Estimates for ideal, clean interfaces

With estimated r2SCAN+rVV10, we obtain for rhombohedral SrCeN2(10-14) on top of cubic SrCl2(110) a work of separation of 0.7 J/m².

Calculations on Pm-3m YAg(110) on P-62m TaN(10-10) with estimated r2SCAN+rVV10 yield a work of separation of 4.06 J/m².

Calculations on cubic ZrMo2(111) on top of trigonal CaZn2P2(0001) with estimated r2SCAN+rVV10 (remark: this method failed a lab check: work of separation) yield a work of separation of 2.98 J/m².

Calculations on monoclinic Pt3Si(10-1) on top of orthorhombic CaTiO3(001) with estimated r2SCAN+rVV10 (remark: this method failed a lab check: work of separation) yield a work of separation of 1.59 J/m².

Calculations on orthorhombic Mo2C(101) on top of TaN(10-10) (P-62m) with estimated r2SCAN+rVV10 yield a work of separation of 4.86 J/m².

Calculations on hexagonal WN(10-10) on top of monoclinic Sr2Ru3O10(10-1) with estimated r2SCAN+rVV10 yield a work of separation of 1.94 J/m².

With estimated r2SCAN+rVV10, we obtain for Pnma SnS(100) on Pm-3m KZnF3(110) a work of separation of 0.37 J/m².

With estimated r2SCAN+rVV10, we obtain for tetragonal Ta3B2(110) on top of fluorite-type DyH2(111) a work of separation of 2.83 J/m².

Calculations on R-3m CdCN2(01-12) on R-3c GaF3(01-12) with estimated r2SCAN+rVV10 yield a work of separation of 0.63 J/m².

With estimated r2SCAN+rVV10, we obtain for fluorite-type NiSi2(111) on top of hexagonal TlInS2(0001) (remark: this method failed a lab check: work of separation) a work of separation of 0.44 J/m².

With estimated r2SCAN+rVV10, we obtain for Fm-3m ScAs(100) on Im-3m Li(100) a work of separation of 1.12 J/m².

With estimated r2SCAN+rVV10, we obtain for trigonal Ni2In3(10-10) on top of rhombohedral Ti8C5(0001) a work of separation of 3.82 J/m².

With estimated r2SCAN+rVV10, we obtain for face-centered cubic Ag(100) on top of rock-salt PaAs(100) a work of separation of 1.79 J/m².

With estimated r2SCAN+rVV10, we obtain for anti-ThCr2Si2-type Gd2BiO2(001) on top of trigonal CaMg2As2(10-11) (remark: this method failed a lab check: work of separation) a work of separation of 1.06 J/m².

Calculations on Rh(001) bonded to N-terminated Ta2N(11−21) with estimated r2SCAN+rVV10 (remark: this method has passed no lab check, and failed one on pairs that react) yield a work of separation of 3.82 J/m².

With estimated r2SCAN+rVV10, we obtain for Imma MgB7(010) on I4/mmm Ba2SnO4(001) a work of separation of 1.48 J/m².

Calculations on CsCl-type TbZn(100) on top of rhombohedral Tl2O(0001) with estimated r2SCAN+rVV10 (remark: this method failed a lab check: work of separation) yield a work of separation of 1.51 J/m².

With estimated r2SCAN+rVV10, we obtain for hexagonal La(0001) on top of rhombohedral Sb(0001) a work of separation of 1.36 J/m².

With estimated r2SCAN+rVV10, we obtain for B2 YAg(100) on top of cubic AgBr(100) (remark: this method failed a lab check: work of separation) a work of separation of 2.15 J/m².

With estimated r2SCAN+rVV10, we obtain for cubic Ba3SnO(100) on top of hexagonal Be(0001) a work of separation of 1.82 J/m².

With estimated r2SCAN+rVV10, we obtain for orthorhombic CoGe2(110) on top of tetragonal ZnCN2(100) (remark: this method failed a lab check: work of separation) a work of separation of 0.67 J/m².

With estimated r2SCAN+rVV10, we obtain for Mg(0001) on N-ended Ta2N(−12−11) (ε-Fe2N structure) (remark: this method has passed no lab check, and failed one on pairs that react) a work of separation of 2.45 J/m².

With estimated r2SCAN+rVV10, we obtain for Mg(0001) bonded to Sb2O3(100) (remark: this method failed a lab check: a work of adhesion's change between two substrates) a work of separation of 0.34 J/m².

With estimated r2SCAN+rVV10, we obtain for fcc Co(111) on top of perovskite LaLuO3(001) (remark: this method failed a lab check: work of separation) a work of separation of 1.55 J/m².